Neither calculated nor measured, every value below is a machine-learned model's estimate of what the named method would find. Some random noise has been added.

For a system consisting of a complex of the C interstitial and a Mo substitutional on Al in θ-alumina (C2/m, monoclinic), the estimated HSE06 complex binding energy for neutral pair from neutral constituents (energy cost of separating the pair) is about 2.8 eV.
The value we adopt for the estimated HSE06 binding energy (positive if they attract) (between neutral defects) of the complex formed by a Ga dopant on an In site and a Zr interstitial in InP is 0.6 eV.
Evaluating the pair binding energy for neutral defects (> 0 is attractive) for a pair made of an interstitial tantalum atom and arsenic-site selenium (Taᵢ–Se_As) in aluminum arsenide with estimated HSE06 gives 0.15 eV.
Going by estimated HSE06, the Eb (neutral defects, energy cost of separating the pair) for Co on Al's site next to interstitial Cl in wurtzite AlN (P63mc) should be 2.3 eV.
Estimated HSE06 predicts the complex binding energy (positive means attraction) for neutral pair from neutral constituents for a pair made of a substitutional P impurity at the Mg site and a substitutional Bi impurity at the Mg site in rock-salt MgO to be about 1.6 eV.
Turning to the lanthanum-platinum pair (LaSr–PtTi) in tetragonal strontium titanium trioxide, the estimated HSE06 binding energy (positive if they attract) (between neutral defects) amounts to 2.4 eV.
Estimated E_bind for neutral defects (> 0 is attractive) for O on F's site next to Sb on F's site in CaF2 (Fm-3m) (estimated HSE06): 1.9 eV.
In this work, the binding energy (positive if they attract) (between neutral defects) for a pair made of Cr on the Ga site and W on the Ga site in zinc-blende GaSb at the estimated HSE06 level is 0.40 eV.
Note on carbon substituting for hafnium neighboring the niobium interstitial in HfO2 (Pca21): binding energy (positive if they attract) (between neutral defects) with estimated HSE06 is 4.8 eV.
Note on S incorporated on the O sublattice neighboring Mn incorporated on the Ga sublattice in InGaZnO4 (P2/m, chemically ordered alloy): binding energy (positive if they attract) (between neutral defects) with estimated HSE06 is 0.50 eV.
Question: For V(Al)–H(As) in zinc blende aluminium arsenide, what is the binding energy E_b (neutral pair from neutral constituents, > 0 is attractive) in estimated HSE06? Answer: 1.71 eV.
The estimated HSE06 prediction for the binding energy E$_{b}$ (neutral defects, energy released on pairing) of the F$_{As}$–Zr$_{Ga}$ complex in cubic gallium monoarsenide is 1.3 eV.
